Calculated results with some random noise added

With approximate DFT-r2SCAN, we obtain for hydrogen hopping between interstitial positions in monoclinic HfO<sub>2</sub> (P2<sub>1</sub>/c) (1+ charge state) a migration barrier (within the (1 0 0) plane) of 0.83 eV.